{"formula": "C3H6ON2", "sg": "I41/a", "xc": "ML-r²SCAN+rVV10", "elastic shear modulus [GPa]": 7.7}
{"formula": "In0.25Ga0.75P0.3125Sb0.6875/In0.8125Ga0.1875As0.6875P0.3125 on InP(001)", "xc": "ML-HSE06+SOC", "remark": "this method failed a lab check", "band offset CBM(In0.8125Ga0.1875As0.6875P0.3125) − CBM(In0.25Ga0.75P0.3125Sb0.6875) [eV]": -0.58}
{"formula": "amorphous S13Sb55Se24Te8", "xc": "ML-r²SCAN+rVV10", "remark": "a learned potential made the glass", "mass density [g cm⁻³]": 5.41}
{"formula": "S in Al at 750 K", "xc": "ML-r²SCAN", "ΔG_seg (bulk → GB) [eV]": -1.03}
{"formula": "Au(001) in contact with Mo2B(101) (CuAl2 type)", "xc": "ML-r²SCAN+rVV10", "remark": "this method failed a lab check", "interface separation energy [J m-2]": 3.46}
{"formula": "interface between SrSi and HfSiO4", "xc": "ML-r²SCAN", "remark": "a learned potential made the glass", "unrelaxed interfacial separation energy per unit area [J m-2]": 2.06}
{"formula": "tetragonal Zr4FeSi3", "sg": "No. 140", "xc": "ML-r²SCAN", "unscreened plasma frequency [eV]": 1.95}
{"formula": "Ba2BiIr3O12", "sg": "C2/m", "case": "(10-1) surface", "xc": "ML-r²SCAN", "E_surf [J m-2]": 0.80}
{"formula": "zinc-blende SnGe", "case": "Ge and Sn on each other's sites, charge: 0", "xc": "ML-r²SCAN", "defect formation energy E_form of a closely spaced antisite pair [eV]": 0.05}
{"formula": "triclinic Dy8Ga2SiBi4S19", "sg": "No. 2", "xc": "ML-r²SCAN", "static relative permittivity": 21.0}
{"formula": "triclinic Y4Al4TeSe3O24", "sg": "No. 2", "xc": "ML-r²SCAN+rVV10, averaged at 300 K", "average hole effective mass [mₑ]": 6.7}
{"formula": "amorphous Si93Mg5Sr2 oxide", "xc": "an ML model of a learned potential", "mass density [g cm⁻³]": 2.25}
{"formula": "monoclinic RuPd3Cu", "sg": "No. 8", "xc": "ML-r²SCAN", "estimated VBM–CBM gap [eV]": 0.00}
{"formula": "amorphous Si61Ca30Ta9 oxide", "xc": "ML-r²SCAN with HSE06's shift", "remark": "a learned potential made the glass; this method failed a lab check", "estimated Tauc optical gap [eV]": 5.78}
{"formula": "monoclinic cadmium pyrotantalate", "sg": "No. 12", "case": "at 300 K", "xc": "ML-r²SCAN", "isotope-pure lattice thermal conductivity (LTC) [W/(m·K)]": 2.65}
{"formula": "amorphous Al51As28Sc21 oxide", "xc": "ML-HSE06", "remark": "a learned potential made the glass", "estimated band gap including tail states [eV]": 5.03}
{"formula": "Ti2TaRu3", "sg": "P4/mmm", "case": "(112) surface", "xc": "ML-RPBE", "E_ad of C using RPBE [eV]": 1.27}
{"formula": "ThP(100) (Fm-3m)/SrS(100) (Fm-3m) contact, fit 2", "xc": "ML-r²SCAN+rVV10 with HSE06 band edges", "remark": "this method failed a lab check", "Schottky barrier Φ_n [eV]": 0.56}
{"formula": "Sc(0001) in contact with TeO2(101) (paratellurite type)", "xc": "ML-r²SCAN+rVV10", "remark": "this method failed a lab check", "interface separation energy [J m-2]": 5.50}
{"formula": "tetragonal Co2Ni3Pt6", "sg": "No. 139", "xc": "ML-r²SCAN", "unscreened plasma frequency [eV]": 5.68}
{"formula": "orthorhombic HgCd2Te2S", "sg": "No. 36", "xc": "ML-r²SCAN and r²SCAN+rVV10", "high-frequency dielectric constant ε_∞": 8.2}
{"formula": "amorphous Ta68Si32 at 2.189 g/cm³", "xc": "ML-r²SCAN+rVV10", "remark": "a learned potential made the glass", "Young's modulus E [GPa]": 205}
{"formula": "trigonal CaTaSbO6", "sg": "No. 163", "xc": "ML-r²SCAN", "high-frequency dielectric constant ε_∞": 3.69}
{"formula": "orthorhombic MoO2Br2·H2O", "sg": "No. 31", "xc": "ML-r²SCAN+rVV10", "remark": "without LO-TO splitting", "top zone-centre optical mode [cm⁻¹]": 3586}
{"formula": "PbS(110) (Fm-3m)/W(110) (Im-3m) interface", "xc": "ML-r²SCAN+rVV10", "remark": "this method failed a lab check", "work of separation per unit area [J m-2]": 2.55}
{"formula": "monoclinic BaPt2P3", "sg": "No. 14", "case": "H_i defect", "xc": "ML-r²SCAN with HSE06 band edges", "remark": "further charges may be stable", "(0/+) defect level above the top of the valence band [eV]": 0.43}
{"formula": "bilayer VAlTe4", "xc": "ML-r²SCAN+rVV10", "remark": "this method failed a lab check", "separation energy per unit area [J m-2]": 0.307}
{"formula": "tetragonal BeSnP2", "sg": "No. 122", "xc": "ML-r²SCAN", "ε_elec from r2SCAN": 9.8}
{"formula": "Cs3Y(VO4)2", "sg": "P21", "case": "Cs vacancy", "xc": "ML-r²SCAN with HSE06 band edges", "remark": "further charges may be stable", "acceptor ionization energy (−/0) [eV]": 1.27}
{"formula": "orthorhombic BaAlO2", "sg": "No. 33", "xc": "ML-r²SCAN", "high-frequency dielectric constant ε_∞": 5.00}
{"formula": "amorphous Zn69W20Si11 oxide", "xc": "ML-r²SCAN", "remark": "a learned potential made the glass", "DC dielectric constant": 11.8}
{"formula": "cubic In7FeP8", "sg": "No. 216", "xc": "ML-r²SCAN and r²SCAN+rVV10", "static relative permittivity": 14.2}